Calculated results with some random noise added

[approximate r2SCAN] SrTiO3 [I4/mcm], Ag migration by the interstitial mechanism, tetragonal, charge +2, unpaired electrons: 1: E_mig for 3D diffusion = 1.86 eV